Machine-learning estimates, not calculations

formula; system; theory; remark; result
diamond; interstitial C next to interstitial Li; ML-estimated HSE06; -; binding energy (positive if they attract) (C_i(-1) + Li_i(0) → C_i–Li_i(-1)) 5.38 eV
zincblende boron monoarsenide; Y at the B position adjacent to an interstitial vanadium atom; ML-HSE06; shallow levels aren't counted; (0/1+) level relative to the valence band maximum 1.42 eV